Surrogate-model predictions

With ML-estimated hybrid DFT (HSE06), we obtain for a complex of an oxygen atom occupying a carbon lattice site and a fluorine atom occupying a carbon lattice site in 4H-silicon carbide a pairing energy for F_C^{•••} + O_C^{••} → (F_C-O_C)^{•••••} (> 0 is attractive) of -1.98 eV.

Calculations on Sb on Ge's site next to W on Ge's site in rutile GeO2 (P42/mnm) with ML-hybrid DFT (HSE06) yield a pairing energy for Fermi level at the valence band maximum (> 0 is attractive) of -0.66 eV.